Learned estimates of DFT results for real and hypothetical materials (not first-principles results).

ML-r2SCAN run on ZrCo2Hg (Fm-3m) finished: shear modulus μ = 64 GPa
ML-r2SCAN run on PtWSe₄ (C2/m, no. 12) finished: shear modulus μ = 22 GPa